Learned estimates of DFT results for known or invented materials (not simulated directly).

PrBr$_{3}$(10-10) (P6$_{3}$/m) covered by Zr(10-11) (P6$_{3}$/mmc) by ML-r2SCAN+rVV10 with HSE06 band edges (remark: this method failed a lab check; 4f levels left out) -> n-SBH 0.76 eV
amorphous Si$_{22}$Ti$_{14.7}$O$_{43}$N$_{20.3}$ by ML-r2SCAN (remark: a learned potential made the glass) -> ΔE$_{form}$ -2.28 eV per atom
largely disordered MoNi/amorphous ZrO$_{2}$ stack by ML-r2SCAN (remark: a learned potential made the glass) -> unrelaxed W$_{sep}$ 2.97 J/m2
arsenopyrite (iron arsenide sulfide), $\mathrm{Cl_{S}}$ by ML-r2SCAN with HSE06 band edges (remark: further charges may be stable) -> (1+/0) charge transition level above the VBM 0.63 eV
Zr3TaO8 (Cmc21) by ML-r2SCAN+U -> estimated energy band gap 0.57 eV
Re3Si on amorphous HfO2 by ML-r2SCAN (remark: a learned potential made the glass) -> unrelaxed W$_{sep}$ 1.80 J/m2
Sr$_{2}$B$_{2}$S$_{5}$ (P4$_{1}$2$_{1}$2) by ML-r2SCAN -> electron effective mass m* 1.49 m_0
KBeAsO$_{4}$ (I-4) by ML-r2SCAN -> enthalpy of formation -2.07 eV per atom
largely disordered SrCd on amorphous ZrO2 by ML-r2SCAN (remark: a learned potential made the glass; this method failed a lab check) -> effective metal work function 3.49 eV
Ru(0001)/β-NaFeO2-type LiGaO$_{2}$(100) by ML-r2SCAN+rVV10 with HSE06 band edges -> n-SBH 1.82 eV
amorphous Hf$_{22.6}$Sr$_{7.4}$Lu$_{3.7}$Al$_{3.3}$O$_{63}$ by ML-r2SCAN (remark: a learned potential made the glass) -> ε$_{s}$ 15.9
Pd$_{3}$N$_{4}$ (P31c) by ML-r2SCAN, quasi-harmonic to first order -> r²SCAN orientation-averaged coefficient of linear thermal expansion at room temperature 7.5 ppm/K
lead(II) titanate (Pma2), migration of the oxygen vacancy, ion charge: -2, path: the easiest by ML-r2SCAN on a learned potential's paths -> migration barrier 0.55 eV
TiPd$_{3}$Sn$_{2}$(0 0 1) slab (P2/m) by ML-r2SCAN -> E$_{vac}$ − E$_{F}$ 4.56 eV
Ta$_{3}$Si$_{4}$ (I4/mmm) by ML-r2SCAN -> bulk modulus K 199 GPa
amorphous SiO$_{2}$/HfO$_{2}$ interface modified by an oxide layer of 75 at.% Ga and 25 at.% Ho on a cation basis by ML-r2SCAN (remark: a learned potential made the glass; this method failed a lab check; the HfO2 is largely crystalline) -> threshold voltage shift -0.020 V